amorphous La0.43Sr0.3Si0.27O1.485 / ML-DFT-HSE06 (remark: a learned potential made the glass) / predicted band gap including tail states: 5.1 eV
amorphous Ga13Sb13Po34Se40 / ML-r2SCAN+D3 (remark: a learned potential made the glass) / predicted E_g excluding tail states: 1.2 eV
amorphous Si0.68Y0.32OxNy (N/(N+O) = 0.17) / ML-DFT-HSE06 (remark: a learned potential made the glass) / predicted band gap including tail states: 4.8 eV
amorphous Ge66S26Se8 / ML-DFT-HSE06 (remark: a learned potential made the glass) / predicted E_g excluding tail states: 1.6 eV
amorphous La0.42Sc0.34Y0.24O1.5 / ML-DFT-r2SCAN (remark: a learned potential made the glass) / predicted band gap including tail states: 3.9 eV
amorphous Ge7S77Si16 / ML-DFT-HSE06 (remark: a learned potential made the glass) / predicted E_g excluding tail states: 3.4 eV
amorphous As60Ga11Ge8S21 / ML-DFT-HSE06 (remark: a learned potential made the glass) / predicted E_g excluding tail states: 1.8 eV
amorphous Si0.51Al0.26Ta0.17La0.06O1.925 / ML-DFT-HSE06 (remark: a learned potential made the glass) / predicted band gap including tail states: 5.2 eV
amorphous As70Al30 oxide / ML-DFT-r2SCAN (remark: a learned potential made the glass) / predicted band gap including tail states: 3.5 eV
amorphous As21Sb7Se36Te36 / ML-DFT-HSE06 (remark: a learned potential made the glass) / predicted E_g excluding tail states: 1.6 eV
amorphous As28Se28Te44 / ML-DFT-HSE06 (remark: a learned potential made the glass) / predicted E_g excluding tail states: 1.5 eV
amorphous Ge40Se15Si6Te39 / ML-r2SCAN+D3 (remark: a learned potential made the glass) / predicted E_g excluding tail states: 1.1 eV
amorphous As84Sc16 oxide / ML-DFT-r2SCAN (remark: a learned potential made the glass) / predicted band gap including tail states: 3.4 eV
amorphous Ga22Ge10S22Se9Te37 / ML-DFT-HSE06 (remark: a learned potential made the glass) / predicted E_g excluding tail states: 1.7 eV
amorphous Mg0.31Ta0.28Al0.28Si0.13O1.69 / ML-DFT-r2SCAN (remark: a learned potential made the glass) / predicted band gap including tail states: 4.0 eV
amorphous Si0.54Ta0.25Mg0.16Sc0.05O1.94 / ML-DFT-r2SCAN (remark: a learned potential made the glass) / predicted band gap including tail states: 3.9 eV
amorphous As27Ga23S50 / ML-r2SCAN+D3 (remark: a learned potential made the glass) / predicted E_g excluding tail states: 1.8 eV
amorphous As66Mg34 oxynitride with 8% N / ML-DFT-r2SCAN (remark: a learned potential made the glass) / predicted band gap including tail states: 3.0 eV
amorphous 90.7SiO₂–9.3La₂O₃ (mol%) / ML-DFT-HSE06 (remark: a learned potential made the glass) / predicted band gap including tail states: 5.9 eV
amorphous Ge24Se45S31 / ML-r2SCAN+D3 (remark: a learned potential made the glass) / predicted E_g excluding tail states: 2.0 eV
amorphous Si0.77Al0.12Sc0.11OxNy (N/(N+O) = 0.35) / ML-DFT-r2SCAN (remark: a learned potential made the glass) / predicted band gap including tail states: 3.2 eV
amorphous As32Si17Te51 / ML-DFT-HSE06 (remark: a learned potential made the glass) / predicted E_g excluding tail states: 1.6 eV
amorphous Si8Ge14Se78 / ML-r2SCAN+D3 (remark: a learned potential made the glass) / predicted E_g excluding tail states: 1.8 eV
amorphous Ga69Si31 / ML-DFT-HSE06 (remark: a learned potential made the glass) / predicted E_g excluding tail states: 2.0 eV
amorphous Y0.51Ge0.42Sc0.07OxNy (N/(N+O) = 0.17) / ML-DFT-HSE06 (remark: a learned potential made the glass) / predicted band gap including tail states: 4.1 eV
amorphous Mg51Si43La6 oxynitride with 8% N / ML-DFT-HSE06 (remark: a learned potential made the glass) / predicted band gap including tail states: 4.7 eV
amorphous Ga19S75Sb6 / ML-DFT-HSE06 (remark: a learned potential made the glass) / predicted E_g excluding tail states: 2.0 eV
amorphous Mg66Sb34 oxynitride with 22% N / ML-DFT-r2SCAN (remark: a learned potential made the glass) / predicted band gap including tail states: 2.4 eV
amorphous As5Ge24S12Se59 / ML-r2SCAN+D3 (remark: a learned potential made the glass) / predicted E_g excluding tail states: 1.9 eV
amorphous Ge54Sb15Se31 / ML-r2SCAN+D3 (remark: a learned potential made the glass) / predicted E_g excluding tail states: 1.2 eV
amorphous Si64Ta23Ti6Y7 oxide / ML-DFT-HSE06 (remark: a learned potential made the glass) / predicted band gap including tail states: 5.0 eV
amorphous As9Ga15Ge19S29Se28 / ML-r2SCAN+D3 (remark: a learned potential made the glass) / predicted E_g excluding tail states: 1.8 eV